Estimates, from a fitted model

# ML-estimated bulk modulus K [gigapascals]; ML-estimated highest phonon frequency [cm⁻¹]; ML-estimated Debye temperature θ_D [K]; ML-estimated modulus of rigidity [gigapascals]; ML-estimated melting point [kelvin]
NiO$_{6}$PbS$_{2}$: 53 1070 318 27.6 1042
P$_{2}$Pd$_{2.8}$O$_{0.2}$S$_{8}$: 16.1 784 187 10.1 833
Ba$_{0.42}$Ni$_{4}$Sb$_{6.8}$Sn$_{5.2}$: 85 214 271 45.5 1033
MgPt2: 174 264 268 64 1817
Rb$_{3}$MoHO$_{4}$: 28.1 1584 214 12.0 955
Re$_{3}$Pb$_{3}$O$_{5}$: 81 633 200 35.5 1356
Eu$_{2}$HoHfTaSe$_{8}$: 55 247 204 28.4 1643
RbLu$_{7}$Cr$_{2}$W$_{3}$O$_{26}$: 133 933 343 51 1788
ScHS$_{2}$: 34.5 1669 317 19.8 1102
Nd$_{2}$IrO$_{2}$ (space group I4/mmm): 140 466 287 55 2115
CrTe$_{0.08}$S$_{0.92}$Br: 19.6 379 240 17.8 1110
CeV$_{2}$ClO$_{9}$: 41.6 1066 312 20.6 989
Ag$_{2}$Mg(CO$_{3}$)$_{2}$ (space group R-3m): 87 1456 356 30.4 1048
Al8Cd3O15: 190 804 589 82 1991
Ir$_{0.1}$Ga$_{0.9}$Se: 53 297 243 25.7 1259
Mn0.9605Ca0.1695Sb (space group P63/mmc): 44.3 221 258 33.1 1173
Cs$_{3}$Tb$_{2}$IrF$_{12}$: 36.0 565 216 17.6 1078
K(CuSb3)4: 55 189 202 21.5 799
YH$_{3}$Br$_{3}$N: 17.0 2201 191 9.6 682
NaAsGe3O8: 59 995 374 29.6 1090
Al$_{0.207}$B$_{0.023}$In$_{0.02}$Ga$_{0.75}$N: 201 782 655 114 2090
AgInO$_{3}$: 139 626 361 49.7 1319
B$_{2}$RuO$_{5}$: 177 1177 714 110 1476
Ce$_{0.7}$Gd$_{0.3}$O$_{1.8}$: 167 554 415 74 2586